Estimated by a model fitted to DFT

* sinoite (disilicon dinitride oxide), Lu_Si–C_N pair: ML-hybrid DFT (HSE06) binding energy (positive if they attract) (between neutral defects) 0.45 eV
* h-boron nitride [P63/mmc, no. 194], C_i–Si_B pair: ML-hybrid DFT (HSE06) binding energy (positive if they attract) (between neutral defects) 1.78 eV
* cubic Sc₂O₃ [Ia-3], pair made of zinc at the scandium position and sodium at the scandium position: surrogate hybrid DFT (HSE06) binding energy (positive if they attract) (Na_Sc(0) + Zn_Sc(0) → Na_Sc–Zn_Sc(0)) 0.99 eV
* sapphire (aluminum(III) oxide), C_i–Cd_Al pair: ML-estimated hybrid DFT (HSE06) binding energy (positive if they attract) (Cd_Al(-1) + C_i(+4) → Cd_Al–C_i(+3)) 2.33 eV